Wherever a method is named below, the value is a machine-learned estimate of what it would give, not a calculation or measurement. Some random noise has been added.

Surrogate HSE06 puts the trap binding energy (last interstitial only, all species neutral, positive if trapped) for silicon containing the O interstitial attached to a vacancy whose nearest neighbours include four S at 1.32 eV.
The entry for the Ru_i defect with an extra Ta atom between lattice sites as its nearest neighbour in Ge (Fd-3m) (remark: all defects neutral) records the surrogate HSE06 defect-defect binding energy as 1.3 eV.
If you need the association energy (energy released on pairing, with all species neutral) for the Bi_W substitutional defect directly beside Ag on the W sublattice in monolayer WS2, surrogate HSE06 gives 1.20 eV.
For the C_Si substitutional defect with vanadium occupying one Si site as its nearest neighbour in β-Si3N4 (remark: all defects neutral), surrogate HSE06 gives the defect-pair binding energy as 1.7 eV.
For the interface segregation energy (referenced to the dopant inside the semiconductor, negative if the best interface site attracts it) of the Sr/Ge(001) interface with substitutional Sn on the Ge site (remark: an idealized interface), surrogate r2SCAN yields about -1.3 eV.
For reference, the surrogate r2SCAN interface segregation energy (referenced to the dopant inside the semiconductor, negative if the best interface site attracts it) for a single F interstitial at an interface site in the Zn/Si(111) stack (remark: an idealized interface) is -0.53 eV.
For the relaxed separation energy per unit area of an interface holding B at 1.3 atoms per nm² between Pd(111) and ZrO2(110) (polar orthorhombic hafnia structure) (remark: not checked against measurements), surrogate r2SCAN yields 1.44 J/m².
The table lists the surrogate r2SCAN segregation energy (final minus initial energy as the dopant leaves the semiconductor interior for the best interface site) for substitutional Sn at the Mo3Ge/Si(111) interface (remark: an idealized interface) as -0.3 eV.
For a single Sn2CV defect in germanium, the surrogate HSE06 vacancy-dopant cluster binding energy (amount by which the neutral cluster lies below all its isolated neutral parts) is about 1.3 eV.
Going by surrogate r2SCAN, the relaxed separation work (lower of the values for leaving the impurity on the film or on the substrate) for the Na(110)/corundum-type Al2O3(0001) interface after the addition of a sheet density of 4.1e14 H atoms per cm² (remark: not checked against measurements) should be 1.5 J/m².
